Rough figures, taken from calculations and perturbed at random

[approximate r2SCAN] GaP in F-43m, +1 state of the interstitial Na atom, zinc-blende: migration barrier (in all three dimensions) = 1.01 eV
[approximate HSE06] tungstenite (WS2) in P63/mmc, vacancy of W next to a vacancy of W (remark: v_W–v_W(-2) may not be converged): association energy for v_W(-1) + v_W(-1) → v_W–v_W(-2) = 1.53 eV
[approximate HSE06] cubic In2O3, F_O-V_O complex: charge transition level (+2/+1) below the conduction band minimum = 0.46 eV
[approximate HSE06] monoclinic ZrO2, nearest-neighbor pair of substitutional nitrogen on the oxygen sublattice and germanium at a zirconium site (remark: the host may rearrange around Ge_Zr–N_O(+7); Ge_Zr–N_O(+7) may not be converged): fixed-charge binding energy for Ge_Zr(+1) + N_O(+5) + h⁺ → Ge_Zr–N_O(+7) = 1.81 eV
[approximate HSE06] zinc-blende InP, nearest-neighbour configuration of a single P atom replacing In and the Mg_In substitutional defect: Fermi-level-dependent binding energy at the conduction band's bottom = -0.06 eV
[approximate HSE06] monoclinic Ga2O3, Fe substituting for Ga paired with S replacing an O atom: charge-conserving binding energy for Fe_Ga(0) + S_O(+2) → Fe_Ga–S_O(+2) = -0.15 eV
[approximate HSE06] diamond cubic Si in Fd-3m, Te occupying one Si site in the first coordination shell of the Sn_Si substitutional defect: pair binding energy for a Fermi level at mid-gap = -0.03 eV
[approximate HSE06] wurtzite GaN, Zn_Ga-V_Ga complex (remark: Zn_Ga–v_Ga can rearrange into a lower defect): energy of the -1/-2 transition above the valence band top = 1.26 eV
[approximate HSE06] B1 MgO, Ga on Mg's site next to N on O's site: binding energy (attraction positive) for Ga_Mg(+1) + N_O(0) → Ga_Mg–N_O(+1) = 0.45 eV
[approximate HSE06] crystalline InGaZnO4, with Ga and Zn ordered in rows, N on O's site next to a vacancy of In (remark: N_O–v_In(+4) may not be converged; N_O(+5) may not be converged; the host may rearrange around v_In(0)): binding energy evaluated at the valence band's top = 5.49 eV
[approximate HSE06] YF3 in Pnma, interstitial Fe diffusion, orthorhombic, charge +3, unpaired electrons: 5: energy barrier for diffusion (excluding formation) (along [0 1 0]) = 1.7 eV
[approximate HSE06] Cu2O in Pn-3m, Cl on the O site paired with Na on the Cu site: binding energy (positive if they attract) (Fermi level at the valence band's top) = 0.61 eV
[approximate HSE06] monoclinic HfO2 in P21/c, complex of N replacing an O atom and Sn at a Hf site: binding energy with pair and constituents neutral = 0.87 eV
[approximate HSE06] rhombohedral LaAlO3, first-neighbour pair formed by a single F atom replacing O and a vacancy on the La sublattice: transition level above valence band (0/-1) = 0.6 eV
[approximate r2SCAN] LiTaO3, interstitially diffusing Mo, q = +6, rhombohedral (remark: In r2SCAN the search met a form with two or more host atoms on other elements' sites, 2.7 eV under the path's top; The lowest form's or the saddle's largest moves, in the smaller cell and then in HSE06, add up to over 0.8 Å, so HSE06's value is less sure): migration energy (within the (0 0 1) plane) = 4 eV
[approximate HSE06] theta-Al2O3 in C2/m, Mg in place of one Al atom paired with a N atom occupying an O site: binding energy of the pair in charge state -1 = -0.54 eV
[approximate HSE06] ZB GaAs, nearest-neighbor pair of substitutional gallium on the arsenic sublattice and gallium replacing an arsenic atom: thermodynamic +1/0 level above the valence band = 0.12 eV
[approximate HSE06] wurtzite AlN in P63mc, nearest-neighbour configuration of B occupying one Al site and Ge on the Al sublattice: binding energy (positive if they attract) (B_Al(0) + Ge_Al(+1) → B_Al–Ge_Al(+1)) = 0.55 eV
[approximate HSE06] germanium, As on Ge's site next to N on Ge's site: equilibrium binding energy at the conduction band's bottom = 1.27 eV
[approximate r2SCAN] NiSi2 in Fm-3m, Ti(Ni) diffusing via V(Ni), fluorite-type (remark: In r2SCAN the search met a form with two or more host atoms on other elements' sites, 1.3 eV under the path's top; The r2SCAN search in 96 sites also met a path whose top is at only about 2.2 eV): energy barrier for diffusion (excluding formation) (at least along [1 0 1]) = 2.64 eV
[approximate HSE06] α-quartz SiO2, Ga on Si's site next to Ge on Si's site: pair binding energy (Ga_Si(+1) + Ge_Si(0) → Ga_Si–Ge_Si(+1)) = -0.34 eV
[approximate HSE06] diamond (C), C_i defect immediately neighbouring Ge on the C sublattice (remark: Ge_C–C_i(-2) may not be converged): -1/-2 thermodynamic level (from VBM) = 5.41 eV
[approximate HSE06] cubic Sc2O3 in Ia-3, one H atom in an interstitial position directly beside an empty Sc lattice site (remark: the host may rearrange around v_Sc–H_i(+2); the host may rearrange around v_Sc–H_i(+1)): transition level above valence band (+2/+1) = 0.68 eV
[approximate HSE06] 4H-SiC, nearest-neighbor pair of a H interstitial and Sc substituting for Si (remark: at or just beyond a band edge in HSE06): energy of the +1/0 transition above the valence band top = -0.22 eV
[approximate HSE06] bixbyite Y2O3, missing O atom beside Zr in place of one Y atom: reaction energy gain for Zr_Y(+1) + v_O(+2) → Zr_Y–v_O(+3) = -0.89 eV
[approximate HSE06] rutile SnO2, Nb_Sn substitution next to the Sn vacancy (remark: the host may rearrange around Nb_Sn–v_Sn(0); Nb_Sn–v_Sn can rearrange into a lower defect): charge transition level (0/-2) below the conduction band minimum = 0.53 eV
[approximate HSE06] zinc-blende SiGe, B_Ge-V_Si complex, an ordered alloy: reaction energy gain for B_Ge(-1) + v_Si(-1) → B_Ge–v_Si(-2) = -0.62 eV
[approximate HSE06] quartz-type GeO2, P on Ge's site next to a vacancy of O (remark: P_Ge–v_O(0) is lower with its parts further apart): +1/0 charge-state transition energy above the VBM = 4.47 eV
[approximate HSE06] Hf0.5Zr0.5O2 in hafnia's polar orthorhombic form, with Hf and Zr in alternate (001) planes, Ga_Hf substitutional defect paired with one Ti atom in place of a host Hf atom at nearest-neighbour distance: E_B (neutral) = 0.51 eV
[approximate HSE06] hafnon, HfSiO4, Y occupying one Hf site as a nearest neighbour of the Ti-on-Hf substitution: binding energy for Ti_Hf(-1) + Y_Hf(-1) → Ti_Hf–Y_Hf(-2) = -0.43 eV
[approximate HSE06] anatase TiO2 in I41/amd, complex of Al at a Ti site and Mg substituting for Ti (remark: the host may rearrange around Al_Ti–Mg_Ti(+1); a lower state of Al_Ti–Mg_Ti(+1) may be missing; the host may rearrange around Mg_Ti(+1)): binding energy associated with Al_Ti(0) + Mg_Ti(+1) → Al_Ti–Mg_Ti(+1) = 1.7 eV
[approximate HSE06] zinc-blende ZnS, H_i interstitial beside a silver atom occupying a zinc site: binding energy (positive if they attract) (Ag_Zn(-1) + H_i(-1) → Ag_Zn–H_i(-2)) = -0.12 eV